LaAlO$_{3}$/KSb$_{0.5}$Ta$_{0.5}$O$_{3}$ heterostructure grown on AgNbO$_{3}$(001) | an ML model of a dielectric-dependent hybrid + SOC (remark: this method failed a lab check) | conduction-band edge of KTa$_{0.5}$Sb$_{0.5}$O$_{3}$ above that of LaAlO$_{3}$ -0.52 eV
ordered Ba$_{0.625}$Ca$_{0.375}$Te (P$\bar{3}$m1, no. 164) | ML-r2SCAN meta-GGA | ΔH$_{f}$ -2.01 eV per atom